Rough figures, taken from calculations and perturbed at random

| compound | space group | system | theory | remark | transition level above valence band (0/-1) [eV] |
|---|---|---|---|---|---|
| zinc-blende InP | F-43m | Si on In's site next to a vacancy of In | approximate HSE06 hybrid DFT | Si_In–v_In can rearrange into a lower defect | 0.27 |
| beta-silicon nitride | - | C_{N}–Ti_{Si} pair | approximate HSE06 hybrid DFT | - | 1.93 |